Q: What does ML-r2SCAN+rVV10 give for single-layer zirconium trisulfide contacted by tungsten disilicide (110)?
A: The unrelaxed work of separation is 1.77 J/m².

Q: What does ML-r2SCAN+rVV10 give for single-layer hafnium disulfide contacted by hafnium ditelluride?
A: The unrelaxed work of separation is 0.22 J/m².

Task: estimate the ML-r2SCAN+rVV10 result for single-layer tin selenide contacted by niobium diselenide.
Answer: unrelaxed work of separation 0.44 J/m²

Q: What does ML-r2SCAN+rVV10 give for single-layer germanium selenide contacted by cadmium(10-10)?
A: The unrelaxed work of separation is 0.55 J/m².

Q: What does ML-r2SCAN+rVV10 give for monolayer BiOI on ZrSiSe?
A: The unrelaxed work of separation is 0.24 J/m².

Q: What does ML-r2SCAN+rVV10 give for single-layer gallium selenide contacted by nickel disilicide (110)?
A: The unrelaxed work of separation is 0.33 J/m².

Task: estimate the ML-r2SCAN+rVV10 result for single-layer gallium selenide contacted by vanadium ditelluride.
Answer: unrelaxed work of separation 0.25 J/m²

Q: What does ML-r2SCAN+rVV10 give for single-layer platinum diselenide contacted by arsenic(0001)?
A: The unrelaxed work of separation is 0.29 J/m².

Q: What does ML-r2SCAN+rVV10 give for single-layer zirconium trisulfide contacted by indium(101)?
A: The unrelaxed work of separation is 0.41 J/m².

Task: estimate the ML-r2SCAN+rVV10 result for single-layer tin monosulfide contacted by Nb₂CS₂.
Answer: unrelaxed work of separation 0.41 J/m²

Task: estimate the ML-r2SCAN+rVV10 result for monolayer PtSe2 on Al(111).
Answer: unrelaxed work of separation 0.68 J/m²

Q: What does ML-r2SCAN+rVV10 give for single-layer α-In₂Se₃ (tetrahedral indium down) contacted by titanium disulfide?
A: The unrelaxed work of separation is 0.24 J/m².

Q: What does ML-r2SCAN+rVV10 give for single-layer platinum ditelluride contacted by ruthenium(0001)?
A: The unrelaxed work of separation is 1.93 J/m².

Task: estimate the ML-r2SCAN+rVV10 result for monolayer BiOBr on Ir(100).
Answer: unrelaxed work of separation 0.71 J/m²

Task: estimate the ML-r2SCAN+rVV10 result for single-layer zirconium disulfide contacted by titanium ditelluride.
Answer: unrelaxed work of separation 0.26 J/m²

Task: estimate the ML-r2SCAN+rVV10 result for single-layer arsenene contacted by cadmium(0001).
Answer: unrelaxed work of separation 0.44 J/m²